(111) cubic Cu2OsGa surface (Fm-3m)
functional: ML-DFT-r2SCAN
work function: 4.78 eV

NaCd2Bi2 (P4/nmm), (201) surface
functional: ML-r2SCAN+rVV10
work function: 3.88 eV